Machine-learning estimates, not calculations

With estimated r²SCAN+rVV10, we obtain for the SrHg(110) (Pm-3m)/Sn(101) (I41/amd) interface an interfacial work of separation of 1.3 J/m2. Calculations on the MgTe(11-20) (P63mc)/BiI3(01-12) (R-3) interface with estimated r²SCAN+rVV10 yield an interfacial work of separation of 0.4 J/m2. Calculations on the NbAs(101) (I41md)/Ba2PCl(0001) (R-3m) interface with estimated r²SCAN+rVV10 (remark: this method failed a lab check: work of separation) yield an interfacial work of separation of 0.8 J/m2. With estimated r²SCAN+rVV10, we obtain for the Mg(0001) (P63/mmc)/WTe2(001) (Pmn21) interface an interfacial work of separation of 0.5 J/m2.